Estimated by a model fitted to DFT

SiO2, +1 state of interstitial I, α-quartz / ML-predicted HSE06 / kinetic barrier to long-range diffusion 0.52 eV
monoclinic HfO2, first-neighbour pair formed by Mo at a site normally held by Hf and Zr on the Hf sublattice / ML-estimated HSE06 (remark: shallow levels aren't counted) / energy of the 0/-1 transition above the valence band top 4.58 eV
monoclinic ZrO2, germanium at a zirconium site next to interstitial nickel / ML-predicted HSE06 / binding energy with pair and constituents neutral 0.96 eV